Approximate values: calculated results with some random noise added.

Approximate r²SCAN acceptor ionization energy (0/-) for Al on Si's site next to C on N's site in Si2N2O (Cmc21): 0.6 eV.
The predicted (4+/3+) transition level above the valence band for a defect pair of a N atom occupying an O lattice site and a Mg atom occupying an Al lattice site (N_O–Mg_Al) in rhombohedral LaAlO3 (R-3c), using approximate PBE0, is about 0.1 eV.
What does approximate PBE0 give for the (2+/+) double donor level above the valence band of a defect pair of an O vacancy defect and a Si atom occupying a Sc lattice site (Vac_O–Si_Sc) in cubic Sc2O3? 4.15 eV.
The approximate PBE0 value of the acceptor ionization energy (0/-) for a defect pair of a Ti atom occupying a Hf lattice site and a F atom occupying an O lattice site (Ti_Hf–F_O) in monoclinic HfO2 (P2_1/c) is about 5.00 eV.
What does approximate PBE0 give for the (2+/+) double donor level above the valence band of Mg on Al's site next to interstitial H in rhombohedral LaAlO3 (R-3c)? 0.26 eV.
[approximate PBE0] The (2+/+) double donor level above the valence band for a defect pair of the F interstitial and a Nb atom occupying a Zr lattice site (F_i–Nb_Zr) in monoclinic ZrO2 (remark: Nb_Zr–F_i(+2) can rearrange into a lower defect; Nb_Zr–F_i(+2) is lower with its parts further apart; Nb_Zr–F_i can rearrange into a lower defect; the host may rearrange around Nb_Zr–F_i(+2)) is about 0.9 eV.
In this work, the acceptor ionization energy (0/-) for a defect pair of a Cu vacancy defect and a Cl atom occupying an O lattice site (Vac_Cu–Cl_O) in Cu2O (Pn-3m) at the approximate HSE06 level is 2.13 eV.
Approximate r²SCAN predicts the (2+/0) transition level above the valence band for a defect pair of the H interstitial and a Si atom occupying a Ga lattice site (H_i–Si_Ga) in zinc-blende GaAs to be -0.32 eV.
According to approximate HSE06, the (0/2-) transition level above the valence band for a defect pair of the H interstitial and a Mg atom occupying a Ga lattice site (H_i–Mg_Ga) in zinc-blende GaP equals about 1.95 eV.
